Estimates, from a fitted model

For each compound: ML-estimated static dielectric constant; ML-estimated Debye temperature Θ_D [K]; ML-estimated melting point [K]
Ce3Nb3O22Si2Ti3 = 28.5 474 1874
Al0.1Ga0.9Br3 = 4.92 118 404
MgHfSb2O8 = 13.8 537 1871
Be2Br18Cl4Hf3K6 = 7.2 142 812
La2MnCo0.94Ni0.06O6 = 19.2 392 1882
BaGe3O9Ti = 12.3 438 1618
magnesium orthotellurate (Mg3TeO6) = 9.2 615 2104
As2Ba3S8 = 12.1 228 1288